- orthorhombic Y₅PtBi₂ (space group Pnma): ML-r2SCAN, quasi-harmonic to first order direction-averaged linear expansion coefficient α_L(300 K) computed with the r2SCAN functional 11.7 ×10⁻⁶ K⁻¹
- orthorhombic CsBiHgTe₃ (space group Cmcm): ML-r2SCAN+rVV10, quasi-harmonic to first order direction-averaged linear expansion coefficient α_L(300 K) computed with the r2SCAN functional 23.0 ×10⁻⁶ K⁻¹
- trigonal Fe₂Ge (space group P3̄m1): ML-DFT (r2SCAN) direction-averaged coefficient of linear thermal expansion (CLTE) at 300 K 17.4 ×10⁻⁶ K⁻¹
- Mn16SiP15 (space group I-43m): ML-r2SCAN, quasi-harmonic to first order direction-averaged linear expansion coefficient α_L(300 K) computed with the r2SCAN functional 10.2 ×10⁻⁶ K⁻¹
- orthorhombic Sc₃V₂Cd₃O₁₃ (space group Cmce): ML-DFT (r2SCAN) direction-averaged coefficient of linear thermal expansion (CLTE) at 300 K 6.0 ×10⁻⁶ K⁻¹
- Sc2TiS4 (space group Fd-3m): ML-DFT (r2SCAN) direction-averaged coefficient of linear thermal expansion (CLTE) at 300 K 8.2 ×10⁻⁶ K⁻¹
- orthorhombic Ga₂Si₃Au (space group Pnma): ML-DFT (r2SCAN) direction-averaged coefficient of linear thermal expansion (CLTE) at 300 K 9.3 ×10⁻⁶ K⁻¹
- cubic Y₃Co₆Al₂ (space group Im3̄m): ML-r2SCAN, quasi-harmonic to first order direction-averaged linear expansion coefficient α_L(300 K) computed with the r2SCAN functional 12.5 ×10⁻⁶ K⁻¹
- orthorhombic TaNiB (space group Cmcm): ML-r2SCAN, quasi-harmonic to first order direction-averaged linear expansion coefficient α_L(300 K) computed with the r2SCAN functional 6.6 ×10⁻⁶ K⁻¹
- cubic Y₃Ge (space group Pm3̄n): ML-DFT (r2SCAN) direction-averaged coefficient of linear thermal expansion (CLTE) at 300 K 12.4 ×10⁻⁶ K⁻¹
- hexagonal scandium digermanide (space group P6₂22): ML-DFT (r2SCAN) direction-averaged coefficient of linear thermal expansion (CLTE) at 300 K 15.3 ×10⁻⁶ K⁻¹
- trigonal Li₃Ca₂F₄ (space group P3̄m1): ML-r2SCAN, quasi-harmonic to first order direction-averaged linear expansion coefficient α_L(300 K) computed with the r2SCAN functional 27.2 ×10⁻⁶ K⁻¹